{"compound": "Y2MnZrO6", "space_group": "P-1, #2", "method": "ML-HSE06", "predicted band gap Eg [eV]": 3.91}
{"compound": "C16H18Cl2Se2Pd", "space_group": "P-1, #2", "method": "ML-HSE06", "predicted band gap Eg [eV]": 3.23}